ML-r2SCAN+U predicts that triclinic LiCo(SeO₄)F [P1̄] (temperature: 300 K) has a median lifetime (heat carriers) of 6.2 ps.
ML-r2SCAN meta-GGA gives tetragonal MgBeO₂ [I4̄2d] (temperature: 300 K) a median lifetime (heat carriers) of 8.8 ps.
ML-r2SCAN+U gives monoclinic SiTaO₄ [P2/m] (temperature: 300 K) a median lifetime (heat carriers) of 15.2 ps.
ML-r2SCAN meta-GGA predicts that Sm2O2(TiN2) [P-3m1] (at 300 K) has a median lifetime (heat carriers) of 4.3 ps.
ML-r2SCAN meta-GGA gives tetragonal K₂Cu₂TiS₄ [P4₂/mcm] (temperature: 300 K) a median lifetime (heat carriers) of 6.6 ps.
ML-r2SCAN+rVV10 gives monoclinic Cs₂Ga₆Se₁₁ [P2₁/c] (temperature: 300 K) a median lifetime (heat carriers) of 11.3 ps.
ML-r2SCAN meta-GGA predicts that orthorhombic Ag₂SnSe₂S [Cmc2₁] (temperature: 300 K) has a median lifetime (heat carriers) of 5.3 ps.
ML-r2SCAN+U predicts that monoclinic In₃GaTi₂O₁₀ [P2₁] (temperature: 300 K) has a median lifetime (heat carriers) of 10.2 ps.
ML-r2SCAN+rVV10 predicts that LaYSe3 [Cmmm] (at 300 K) has a median lifetime (heat carriers) of 5.1 ps.
ML-r2SCAN meta-GGA gives orthorhombic Pb₂Fe₂O₅ [Pbcn] (temperature: 300 K) a median lifetime (heat carriers) of 7.7 ps.
ML-r2SCAN meta-GGA gives trigonal BiAuTeO₆ [P3̄1c] (temperature: 300 K) a median lifetime (heat carriers) of 10.8 ps.
ML-r2SCAN meta-GGA gives tetragonal Ag₂ZnSiS₄ [I4̄2m] (temperature: 300 K) a median lifetime (heat carriers) of 4.8 ps.
ML-r2SCAN+U predicts that orthorhombic Mg₃CoF₈ [C222] (temperature: 300 K) has a median lifetime (heat carriers) of 7.7 ps.
ML-r2SCAN+rVV10 predicts that hexagonal NaGeSb [P6₃mc] (temperature: 300 K) has a median lifetime (heat carriers) of 9.1 ps.
ML-r2SCAN meta-GGA gives orthorhombic La₄O₄S₃ [Amm2] (temperature: 300 K) a median lifetime (heat carriers) of 14.1 ps.
ML-r2SCAN meta-GGA predicts that GGG (Gd₃Ga₅O₁₂) (temperature: 300 K) has a median lifetime (heat carriers) of 30.3 ps.
ML-r2SCAN meta-GGA predicts that tetragonal BaBeO₂ [I4̄2d] (temperature: 300 K) has a median lifetime (heat carriers) of 6.0 ps.
ML-r2SCAN+U predicts that triclinic MgCoP₄O₁₂ [P1̄] (temperature: 300 K) has a median lifetime (heat carriers) of 4.6 ps.
ML-r2SCAN+U predicts that HfOF3 [P41] (at 300 K) has a median lifetime (heat carriers) of 7.4 ps.
ML-r2SCAN meta-GGA gives HgZn3Se4 [P-43m] (at 300 K) a median lifetime (heat carriers) of 12.7 ps.
ML-r2SCAN meta-GGA predicts that Au2Hf3O8S2 [Pnnm] (at 300 K) has a median lifetime (heat carriers) of 10.3 ps.
ML-r2SCAN+rVV10 gives monoclinic Sr₂Ca₂Cd₂CoP₆ [Pm] (temperature: 300 K) a median lifetime (heat carriers) of 10.8 ps.
ML-r2SCAN meta-GGA gives monoclinic La₃SbO₃ [C2/m] (temperature: 300 K) a median lifetime (heat carriers) of 10.9 ps.
ML-r2SCAN meta-GGA predicts that hexagonal Sm₃NiAlS₇ [P6₃] (temperature: 300 K) has a median lifetime (heat carriers) of 14.7 ps.